Approximate values: calculated results with some random noise added.

For the shift in the Schottky barrier for electrons for substitutional Se on Si site 1 (2 Ge and 2 Si neighbors) in layer 4 of the a-Ti0.50(Si,Ge)0.50/Si0.5Ge0.5 interface (sample 14), the approximate r²SCAN (VASP, unrelaxed) value is about -0.56 eV.
Q: What is the approximate DFT-HSE06 E(1+/2+) - E_VBM for Hf substituting for In next to Li substituting for Zn (HfIn–LiZn) in GaInO4Zn (P2/m, no. 10, ordered alloy structure)? A: about 0.1 eV.
Going by approximate DFT-HSE06, the binding energy (neutral pair from neutral constituents, isolated defects minus complex) for F substituting for O next to Mg substituting for Hf (FO–MgHf) in monoclinic HfO2 should be about 4.7 eV.
Based on approximate r²SCAN with HSE06 band edges, the φ_Bn for NbCrN on InAlAs2(001) (remark: this method failed its lab check) is estimated at about -0.16 eV.
For reference, the approximate DFT-HSE06 E(0/2+) - E_VBM for Mg substituting for Ga next to a P vacancy (MgGa–VP) in zinc-blende GaP is about 0.4 eV.
In this work, the reversible work per unit area to separate the interface into two free surfaces for Ag(001) on Ti-ended Ti2SnC(0001) (211 MAX structure) at the approximate r²SCAN+rVV10 level is 2.6 J m⁻².
Our approximate DFT-r2SCAN estimate of the unrelaxed work of separation for MoTi on amorphous Al2O3 (remark: a learned potential made the glass) is 2.76 J m⁻².
Approximate DFT-HSE06 | the Na interstitial (Na_i) in low quartz (O2Si) (remark: the host may rearrange around Na_i(-1)) | metastable E_CBM - E(1−/0) | 1.33 eV
Checked the approximate DFT-r2SCAN free energy of solute segregation to grain boundaries for selenium in molybdenum at 750 K and got about -1.58 eV.
